Estimates, from a fitted model

# ML-estimated thermal conductivity [W m⁻¹ K⁻¹]; ML-estimated bulk modulus B [GPa]
SrMoO₃F₂ (space group P2₁/m): 1.87, 53
Hf₃Ni₃Sb₅: 3.18, 114
Er7Zn2Te2: 3.47, 60
BaGeZnS₄: 1.39, 36.3
Cu₃TaS₃.₈₄Se₀.₁₆: 3.27, 44.8
LiAgSe: 1.02, 49.7
lithium metaarsenite: 3.17, 33.7
SrCu₁.₇₅N₀.₁P₁.₉: 16.0, 76
Mo0.78S2Ta0.22: 15.6, 62
Al₁.₉Mo₆S₅.₂₅O₀.₇₅: 3.13, 72
Ag₉SbSe₆: 0.192, 46.2
RbAg₅Te₃: 0.193, 34.6
RhOF: 11.1, 152
SbTlZn: 5.8, 34.2
Rb₄PbCl₆: 0.473, 14.1
Na₃CdAs₃Si: 1.26, 36.2
AlV(SeO₄)₂: 2.34, 40.3
ZnAsS₃: 1.55, 30.0
Cs₂TiWO₆: 1.38, 52
Yb₃Lu₅O₁₂: 4.82, 154
Ca0.9Ba0.1O: 6.5, 107
RbBi₇Se₆S₅: 0.59, 38.5
Sc₁.₁₄Yb₀.₈₆Si₂O₇ (space group C2/m): 5.2, 159
KAg₄Se₃: 0.338, 38.3